Machine-learning estimates for possibly hypothetical materials:

Within ML-r2SCAN meta-GGA, a-W₄₇Fe₄₃B₁₀ (at.%) (remark: a learned potential made the glass) is found to have a mean number of nearest neighbours of 12.4.

Within ML-r2SCAN meta-GGA, amorphous Al62Zr25Fe13 (remark: a learned potential made the glass) is found to have a mean number of nearest neighbours of 11.8.

non-crystalline Sn₂₂Si₃₀Te₄₈ (at.%) was studied in ML-r²SCAN+rVV10 (remark: a learned potential made the glass), where its mean number of nearest neighbours equals 3.0.

Within ML-r²SCAN+rVV10, non-crystalline Ge₅As₅₇Te₃₈ (at.%) (remark: a learned potential made the glass) is found to have a mean number of nearest neighbours of 2.7.

Within ML-r2SCAN meta-GGA, a-Na₃₈Ni₃₂W₃₀ (at.%) (remark: a learned potential made the glass) is found to have a mean number of nearest neighbours of 10.8.

Within ML-r2SCAN meta-GGA, non-crystalline Fe₄₅Zr₁₄P₄₁ (at.%) (remark: a learned potential made the glass) is found to have a mean number of nearest neighbours of 10.3.

amorphous Fe73B21Si6 was studied in ML-r2SCAN meta-GGA (remark: a learned potential made the glass), where its mean number of nearest neighbours equals 12.1.

amorphous Ge32Ga4Te64 was studied in ML-r²SCAN+rVV10 (remark: a learned potential made the glass), where its mean number of nearest neighbours equals 2.8.

non-crystalline Al₂₀Ga₁₆Sb₄₄S₂₀ (at.%) was studied in ML-r²SCAN+rVV10 (remark: a learned potential made the glass), where its mean number of nearest neighbours equals 3.8.

Within ML-r2SCAN meta-GGA, a-Cr₇₁Cu₄B₂₅ (at.%) (remark: a learned potential made the glass) is found to have a mean number of nearest neighbours of 11.8.

amorphous Si4Se73S23 was studied in ML-r²SCAN+rVV10 (remark: a learned potential made the glass), where its mean number of nearest neighbours equals 2.1.

Within ML-r²SCAN+rVV10, amorphous As26Ga5Ge6Se63 (remark: a learned potential made the glass) is found to have a mean number of nearest neighbours of 2.5.

a-Ta₈₁Zr₁₉ (at.%) was studied in ML-r2SCAN meta-GGA (remark: a learned potential made the glass), where its mean number of nearest neighbours equals 12.6.

Within ML-r²SCAN+rVV10, non-crystalline Zn₇₀N₂₄H₆ (at.%, density 2.402 g/cm³) (remark: a learned potential made the glass; the potential biases the coordination) is found to have a mean number of nearest neighbours of 5.0.

a-W₅₇Sr₃₄Zr₉ (at.%) was studied in ML-r2SCAN meta-GGA (remark: a learned potential made the glass), where its mean number of nearest neighbours equals 11.5.

non-crystalline C₃₄Te₆₆ (at.%, density 2.877 g/cm³) was studied in ML-r²SCAN+rVV10 (remark: a learned potential made the glass; the potential biases the coordination), where its mean number of nearest neighbours equals 3.0.